Learned estimates of DFT results for real and hypothetical materials (not first-principles results)

With ML-DFT (r2SCAN), we obtain for SnAs4 (tin arsenide) (space group P21/c, monoclinic) an imaginary dielectric function ε_2 (interband only) at 3 eV of 18.8. With ML-DFT (r2SCAN), we obtain for Ca3Ge3Pt7 (space group R-3m, rhombohedral) an imaginary dielectric function ε_2 (interband only) at 3 eV of 9.2.